formula	space group	case	functional	ρc_v [MJ/(m³ K)]
Ta2V5Cr3O15	P42/m	at 300 K	ML-r²SCAN+U	2.91
YCuMgAs2	P3m1	at 300 K	ML-r²SCAN	1.92
Y15V3CuO37	Pbcm	at 300 K	ML-r²SCAN	2.55
La4Zr3O12	P-1	at 300 K	ML-r²SCAN	2.28
Rb3Ni3SnF11	I4/mmm	at 300 K	ML-r²SCAN+U	2.54
Li2LaV4InO14	P1	at 300 K	ML-r²SCAN	2.32
K4SnSe4	P-421c	at 300 K	ML-r²SCAN	1.22
Sr2TaWO6	P21/c	at 300 K	ML-r²SCAN+U	2.55
SrP2Mg2	I4/mcm	at 300 K	ML-r²SCAN	1.62
Pb(PF6)F	P-1	at 300 K	ML-r²SCAN	2.49
SmIO5	C2/c	at 300 K	ML-r²SCAN+U	2.22
Sr2TeWO6	Fm-3m	at 300 K	ML-r²SCAN+U	2.37
CaMnFeO4	Pnma	at 300 K	ML-r²SCAN+U	2.77
BeAsP	I212121	at 300 K	ML-r²SCAN	1.90
ThGeBr6	P-31c	at 300 K	ML-r²SCAN+rVV10	1.22
ordered Ge2TeSe0.5S1.5	C2/c	at 300 K	ML-r²SCAN+rVV10	1.36
MgAg6Au2Cl2F12	P-1	at 300 K	ML-r²SCAN	2.44
YAsSe	Pnma	at 300 K	ML-r²SCAN	1.76
Ba3(AlO3)P	C2/c	at 300 K	ML-r²SCAN	1.63
Ba2DyNbIn4W6O30	P21/c	at 300 K	ML-r²SCAN	2.25
Ca8BeSn4HgAs12	P321	at 300 K	ML-r²SCAN+rVV10	1.56
Rb3AgO2	Ibam	at 300 K	ML-r²SCAN	1.67
Cs4FeIrO6	C2	at 300 K	ML-r²SCAN+U	1.67
Na3GaAs2	Ibam	at 300 K	ML-r²SCAN	1.65
YAlTeO6	P312	at 300 K	ML-r²SCAN	2.46
Bi4GeO8	C2/m	at 300 K	ML-r²SCAN	2.24
Zn2Cu4Pd6Pb3O24	P1	at 300 K	ML-r²SCAN+U	2.74
Ba3Sr4Mg3O10	Pmmn	at 300 K	ML-r²SCAN	2.21
barium metaphosphate	C2/c	at 300 K	ML-r²SCAN	1.86
KZn4NP2	R-3m	at 300 K	ML-r²SCAN	2.14
barium metavanadate	Pbam	at 300 K	ML-r²SCAN	2.44
Cr(AsO4)F	C2/c	at 300 K	ML-r²SCAN+U	2.46